According to ML-r2SCAN+rVV10, Na2AgIn3As6S18 in C2, No. 5 has a predicted bandgap of 1.60 eV.